Learned estimates of DFT results for known or invented materials (not first-principles results).

[ML-r²SCAN+U] ZrV2O4 (space group Fd-3m), (310) surface: valence band maximum below the vacuum level = 3.36 eV
[ML-hybrid DFT (HSE06)] BaZrO3 (space group R-3c), N on O's site (remark: further charges may be stable): (0/1+) defect level above the top of the valence band = 1.56 eV
[ML-r²SCAN+rVV10] Zr2HfGe3Sb2Te (space group P4/nmm): bulk modulus K = 98 GPa
[ML-r²SCAN with HSE06 band edges] TiHf7O16 (space group P1), titanium-site thulium (TmTi) (remark: further charges may be stable; 4f levels left out): acceptor ionization energy (1−/0) = 0.91 eV
[ML-DFT (r2SCAN)] Ni2V4Y3 (space group Fddd), (1 1 1) slab: E_vac − EF = 3.03 eV
[ML-r²SCAN with HSE06 band edges] InOF (space group P4/nmm), missing fluorine atom (VF), under the most favorable growth conditions for the defect (remark: further charges may be stable): E_form (EF at midgap) = -1.16 eV
[ML-r²SCAN+U] TaScO3S (space group Pmmm), neutral missing oxygen atom (VO), O-rich: formation energy E_f = 6.10 eV
[ML-r²SCAN+rVV10 with HSE06 band edges] Sn(100)/CaSnO3(001) (orthorhombic perovskite structure) interface: Schottky barrier height for electrons = 0.67 eV
[ML-hybrid DFT (HSE06)] BiMgCaI (space group P-3m1): predicted Eg = 1.77 eV
[ML-r²SCAN+rVV10] Y2AgBi4 (space group P-4m2), (001) surface: E_vac − EF = 4.64 eV
[ML-hybrid DFT (HSE06)] Ca31CuO32 (space group Fmm2): predicted Eg = 3.13 eV
[ML-r²SCAN+rVV10] Mg7AgTe7Cl (space group P-4): shear modulus G = 11.2 GPa
[ML-hybrid DFT (HSE06)] PdBi8O8Br12 (space group P-1): predicted Eg = 1.60 eV
[an ML model of the study of a defect (r²SCAN+rVV10, against HSE06's band edges)] CdS (space group P63mc), sulfur-site arsenic (AsS) (remark: further charges may be stable): defect formation energy at mid-gap under the most favorable growth conditions = 1.18 eV
[ML-r²SCAN+rVV10 with HSE06 band edges] cubic BaO(100)/tetragonal Nd2O2Te(102) (remark: 4f levels left out): Ev(film) - Ev(substrate) = -1.76 eV
[ML-DFT (r2SCAN)] amorphous Al58Si23Sc19 oxide (remark: a learned potential made the glass): energy of formation = -3.18 eV/atom
[ML-r²SCAN with HSE06 band edges] RuTaAs (space group F-43m), arsenic-site oxygen (OAs) (remark: further charges may be stable): (0/1+) defect level above the top of the valence band = 0.28 eV
[ML-DFT (r2SCAN)] a-Hf0.54Y0.29Zn0.17O1.69 (remark: a learned potential made the glass): low-frequency dielectric constant = 18.9
[ML-DFT (r2SCAN)] Sc4GeO8 (space group C2/m): average linear thermal expansivity at T = 300 K = 6.2 10⁻⁶/K
[ML-DFT (r2SCAN)] Al3MnZn2 (space group Cmcm): shear modulus G = 59 GPa
[ML-r²SCAN with HSE06's shift] a-Ba0.62Si0.24Y0.14O1.31 (remark: a learned potential made the glass; this method failed a lab check): predicted Eg (Tauc) = 4.80 eV
[ML-DFT (PBEsol)] ZrCO4 (space group I41/a): formation energy = -2.41 eV/atom
[ML-DFT (r2SCAN)] Al2La2SrO7 (space group I4/mmm), (1 0 1) slab, from the bulk band edges: valence band maximum below the vacuum level = 4.44 eV
[ML-HSE06 + SOC] InP–GeSn (Sn fraction 0.03125) heterointerface, strained to GaP0.9375Sb0.0625 (001) (remark: this method failed a lab check): Ec(second layer) - Ec(first layer) = 0.09 eV